Machine-learned estimates follow: all values approximate what the named method would give, and none is a calculation or measurement. Some random noise has been added.

Estimated r2SCAN | Zn at a site normally held by Ge where Hf2Si (CuAl2 type) meets Ge(001) (remark: an idealized interface) | energy of segregation (dopant at the optimal interface site minus dopant in the semiconductor) | -1.53 eV
For an interstitial Mn atom at the junction of PdSi and Si(110) (remark: an idealized interface), the estimated r2SCAN minimum segregation energy (interface minus semiconductor interior, at the most favourable site) is -1.45 eV.
We consider Ru on Ge(110) with the P_Ge substitutional defect at the interface (remark: an idealized interface), for which the estimated r2SCAN dopant segregation energy is -1.7 eV.
The estimated r2SCAN value of the segregation energy (dopant energy at the best interface site minus that inside the semiconductor) for the Ni_i defect at the buried interface of TaPd2-covered Ge(110) (remark: an idealized interface) is -2.1 eV.
Method: estimated r2SCAN; property: segregation energy (best interface site versus semiconductor bulk, negative values favour pile-up); structure: an extra Pt atom between lattice sites at an interface site in the Pt/Si(110) stack (remark: an idealized interface); value: -2.1 eV.
The estimated r2SCAN prediction for the interface segregation energy (referenced to the dopant inside the semiconductor, negative if the best interface site attracts it) of the HfGe2/Si(110) heterointerface hosting a substitutional Ga atom (remark: an idealized interface) is -1.0 eV.
Estimated segregation energy (dopant energy at the best interface site minus that inside the semiconductor) for the S_Si substitutional defect at the interface of CrGe (FeSi type) on Si(111) (remark: an idealized interface) (estimated r2SCAN): about -2.6 eV.
The best-site segregation energy obtained with estimated r2SCAN for a single Mg atom replacing Si at the interface of Si(001) with an overlayer of TaAl3 (relaxed from COD 4312726) (remark: an idealized interface) is about -1.29 eV.
For a system consisting of one P atom in place of a host Ge atom at the plane of contact between VSi2 and Ge(111) (remark: an idealized interface), the estimated r2SCAN segregation energy (negative when the best interface site is more stable than a site inside the semiconductor) is about -1.4 eV.
The predicted segregation energy (final minus initial energy as the dopant leaves the semiconductor interior for the best interface site) for the Se-on-Si substitution at the plane of contact between CoSi and Si(110) (remark: an idealized interface), using estimated r2SCAN, is -1.90 eV.
System: the Hf2Pd/Si(001) interface with a single Te atom replacing Si (remark: an idealized interface); functional: estimated r2SCAN; segregation energy (dopant energy at the best interface site minus that inside the semiconductor): about -1.99 eV.
Within estimated r2SCAN, the minimum segregation energy (interface minus semiconductor interior, at the most favourable site) for Se on the Si sublattice sitting between the Li film and the SiGe(110) surface (remark: an idealized interface) comes to about -2.39 eV.
In estimated r2SCAN, the segregation energy per dopant atom associated with Sb on a host lattice site in the interfacial region of Ti/Si(110) (remark: an idealized interface) is about -1.26 eV.
When As at a site normally held by Si at the interface between Zr6FeAl2 (relaxed from COD 8104156) and Si(001) (remark: an idealized interface) is treated with estimated r2SCAN, the bulk-to-interface segregation energy is -1.4 eV.
With exchange and correlation described by estimated r2SCAN, the interface segregation energy (lowest-energy interface site minus semiconductor bulk site) for the Zn-on-Si substitution placed at the ReSi (relaxed from COD 4124670)-on-Si(111) interface (remark: an idealized interface) is -1.30 eV.
For the Bi_Si substitutional defect at the buried interface of NbPt2-covered Si(111) (remark: an idealized interface), the estimated r2SCAN dopant segregation energy (best interface site relative to the semiconductor interior, negative if the interface is preferred) is about -1.34 eV.
